Estimated by a model fitted to DFT

I41/amd Sn(101) on Fm-3m VN(100)
functional: estimated r²SCAN+rVV10
work of separation W$_{sep}$: 0.9 J/m^2

tetragonal Ni$_{3}$P(100)/hexagonal TaB$_{2}$(10$\bar{1}$2) stack
functional: estimated r²SCAN+rVV10
work of separation W$_{sep}$: 4.2 J/m^2

trigonal MgO$_{2}$H$_{2}$(0001)/rhombohedral NdAlO$_{3}$(10$\bar{1}$1) stack
functional: estimated r²SCAN+rVV10
work of separation W$_{sep}$: 0.9 J/m^2

Li(110)/rock salt-structured VC(110) interface
functional: estimated r²SCAN+rVV10
remark: this method has passed no lab check, and failed one on pairs that react
work of separation W$_{sep}$: 2.9 J/m^2

orthorhombic TiSi(001)/monoclinic PbTi$_{3}$O$_{7}$(001) stack
functional: estimated r²SCAN+rVV10
remark: this method failed a lab check: work of separation
work of separation W$_{sep}$: 1.9 J/m^2

cubic ScSe(100)/WC-type ZrTe(11$\bar{2}$0) stack
functional: estimated r²SCAN+rVV10
work of separation W$_{sep}$: 1.1 J/m^2

cubic HoTe(100)/hexagonal CdSe(10$\bar{1}$0) stack
functional: estimated r²SCAN+rVV10
remark: this method failed a lab check: work of separation
work of separation W$_{sep}$: 0.7 J/m^2

Mg(0001)/fluorite-structured BaF$_{2}$(111) interface
functional: estimated r²SCAN+rVV10
remark: this method failed a lab check: a work of adhesion's change between two substrates
work of separation W$_{sep}$: 0.4 J/m^2

F-43m Li2AgSb(100) on Ibam Ba2ZnAs2(010)
functional: estimated r²SCAN+rVV10
work of separation W$_{sep}$: 1 J/m^2

CoAl(110)/B-terminated aluminium diboride-structured NbB$_{2}$(0001) interface
functional: estimated r²SCAN+rVV10
remark: this method has passed no lab check, and failed one on pairs that react
work of separation W$_{sep}$: 4 J/m^2

tetragonal Mo$_{2}$B(211)/cubic CsCl(100) stack
functional: estimated r²SCAN+rVV10
remark: this method failed a lab check: work of separation
work of separation W$_{sep}$: 0.8 J/m^2

fcc Pd(100)/antiperovskite Ti$_{3}$AlN(100) stack
functional: estimated r²SCAN+rVV10
work of separation W$_{sep}$: 4.6 J/m^2